Predictions of a model fitted to DFT for real and hypothetical materials (not calculations):

| formula | space group | system | method | remark | result |
|---|---|---|---|---|---|
| Lu3Pd9Sn3Ge2 | P-62m | - | ML-r²SCAN | - | estimated band gap 0.00 eV |
| Ca3MgGe4Se8 | P43212 | - | ML-r²SCAN | - | valence-band hole effective mass 0.51 m_e |
| SrGeS4 | P2_12_12_1 | - | ML-r²SCAN | - | formation energy -1.03 eV atom⁻¹ |
| Sr2NiIrIn4 | Amm2 | - | ML-r²SCAN | - | G 29.5 GPa |
| Zr3Ta6SnPbO28(001) | Pbcn | from the bulk band edges | ML-r²SCAN | - | ionization potential (IP) 7.82 eV |
| Fm-3m Pt(110) on P-4m2 InGaP2(112) [zincblende (110)] | - | - | ML-r2SCAN+rVV10 with HSE06 band edges | this method failed a lab check | n-SBH 0.92 eV |
| SrP5 | Pnma | - | ML-r²SCAN | - | plasma frequency 2.03 eV |
| amorphous Hf67Al21La12 oxide | - | - | ML-r2SCAN+rVV10 | a learned potential made the glass | gravimetric density 8.02 g/cm^3 |
| V6MoRu(111) | Pm-3m | - | ML-r²SCAN | - | WF 3.98 eV |
| amorphous Sb15Ga22S63 | - | - | an ML model of a learned potential | - | specific mass 3.57 g/cm^3 |
| Ca3La10Ni2Ge10(11-20) | R3c | - | ML-r²SCAN | - | WF 2.73 eV |
| CSe2 | I-42d | - | ML-r²SCAN | - | electronic dielectric constant 8.3 |